Surrogate-model predictions

At the ML-predicted DFT-HSE06 level, a vacancy–arsenic defect pair (VAl–AsO) in α-Al₂O₃ (remark: shallow levels aren't counted) shows a transition level (4+/2+) below E_c of 6.64 eV.